1. cobalt metagermanate [R-3]: ML-r2SCAN+U shifted to the HSE06 gap onset of direct absorption at 10 per μm 5.18 eV
2. C6H3BrF5N [P-1]: ML-r2SCAN+rVV10 shifted to the HSE06 gap onset of direct absorption at 10 per μm 5.25 eV
3. Rb2NaAlO3 [P21/m]: ML-r2SCAN shifted to the HSE06 gap onset of direct absorption at 10 per μm 5.98 eV
4. La6Lu6CoPdCl20 [P-1]: ML-r2SCAN+rVV10 shifted to the HSE06 gap onset of direct absorption at 10 per μm 1.35 eV
5. K5YFe2F14 [P21]: ML-r2SCAN+U shifted to the HSE06 gap onset of direct absorption at 10 per μm 6.41 eV
6. BeSbTe [P21/c]: ML-r2SCAN shifted to the HSE06 gap onset of direct absorption at 10 per μm 2.12 eV
7. In24GaAl7P32 [P-43m]: ML-r2SCAN+rVV10 shifted to the HSE06 gap onset of direct absorption at 10 per μm 2.98 eV
8. SrLaMnAlO6 [F-43m]: ML-r2SCAN+rVV10 shifted to the HSE06 gap onset of direct absorption at 10 per μm 4.00 eV